{"formula": "Gd3ScTa12O36", "sg": "Cm", "xc": "ML-HSE06", "predicted band gap [eV]": 4.92}
{"formula": "RaIn2GeS6", "sg": "P1", "xc": "ML-GW (G0W0@r2SCAN)", "predicted band gap [eV]": 3.72}
{"formula": "tetragonal BiScNbO6", "sg": "P4_2nm", "xc": "ML-HSE06", "predicted band gap [eV]": 0.00}
{"formula": "tetragonal Be4Pd2O5S", "sg": "P-4m2", "xc": "ML-GW (G0W0@HSE06)", "predicted band gap [eV]": 2.50}
{"formula": "monoclinic BiScS2", "sg": "P2/c", "xc": "ML-HSE06", "predicted band gap [eV]": 0.00}
{"formula": "In7GaSb8", "sg": "F-43m", "xc": "ML-HSE06", "predicted band gap [eV]": 0.29}
{"formula": "monoclinic Y2SrGe2", "sg": "C2/m", "xc": "ML-HSE06", "predicted band gap [eV]": 0.00}
{"formula": "tetragonal MnGeOS", "sg": "P4/nmm", "xc": "ML-HSE06", "predicted band gap [eV]": 0.90}
{"formula": "triclinic TlC6SF5", "sg": "P-1", "xc": "ML-HSE06", "predicted band gap [eV]": 3.45}
{"formula": "orthorhombic B2S3", "sg": "Pbcn", "xc": "ML-GW (G0W0@r2SCAN)", "predicted band gap [eV]": 3.52}
{"formula": "monoclinic Cu2Si3TeI12", "sg": "P2_1/c", "xc": "ML-HSE06", "predicted band gap [eV]": 2.49}
{"formula": "rhombohedral Tl2Pb2S3", "sg": "R-3m", "xc": "ML-HSE06", "predicted band gap [eV]": 0.65}